Learned estimates of DFT results for known or invented materials.

Within ML-r2SCAN+rVV10, As4Ba4Ti (P-43n) (absolute temperature 300 K) is found to have a phonon thermal conductivity of the isotopically pure crystal of 1.33 W/(m·K).
Within ML-r2SCAN+rVV10, Br5I2Rb2 (P1) is found to have a me* of 2.15 mₑ.
Within ML-DFT-r2SCAN, ruthenium diphosphide (Pnnm) is found to have a static dielectric constant of 28.8.
Within ML-r2SCAN+rVV10 with HSE06 band edges, La2SiO5 (−101) with an Ag (001) overlayer is found to have an n-type barrier height of 2.81 eV.
Within ML-r2SCAN+rVV10, La4SScTe2 (Imma) is found to have a predicted Eg of 0.00 eV.
BeReTa (Cmcm) was studied in ML-DFT-r2SCAN, where its heat of formation equals -0.31 eV/atom.
A V_{O}^0 center in O10Pt3Rh2Y2 (Cm) (O-rich regime) was studied in ML-DFT-r2SCAN, where its ΔEf equals 2.50 eV.
NaPSr (P-62m) (absolute temperature 300 K) was studied in ML-r2SCAN+rVV10, where its phonon thermal conductivity of the isotopically pure crystal equals 3.3 W/(m·K).
Ca3MoO5 (C2/c) (at 300 K) was studied in ML-DFT-r2SCAN, where its phonon thermal conductivity of the isotopically pure crystal equals 5.8 W/(m·K).
AlAsMgO6 (P-31c) was studied in ML-DFT-r2SCAN, where its me* equals 1.25 mₑ.
Cu5Se8 (F-43m) was studied in ML-r2SCAN+rVV10, where its heat of formation equals -0.10 eV/atom.
Within ML-r2SCAN+rVV10 with HSE06 band edges, 1L InSe contacted by HfSiS (remark: this method failed a lab check) is found to have an n-type barrier height of 0.63 eV.